# Output of a DFT surrogate for possibly hypothetical materials (not calculations)

K2ZrGe3O9 [P63/m], Sr on Zr's site by ML-DD-RSH-CAM (remark: further charges may be stable) -> (0/−) level relative to the valence band maximum 2.88 eV
BaAgP3O9 [P212121], Au on O's site by ML-r²SCAN with HSE06 band edges (remark: further charges may be stable) -> (0/−) level relative to the valence band maximum 2.41 eV
monoclinic Ag₂BaSiTe₃S [Cm], V_S defect by ML-HSE06 (remark: further charges may be stable) -> (0/−) level relative to the valence band maximum 0.99 eV
orthorhombic GeAsSe [Pnna], Sb_Se defect by ML-r²SCAN+rVV10 with HSE06 band edges (remark: further charges may be stable) -> (0/−) level relative to the valence band maximum 1.33 eV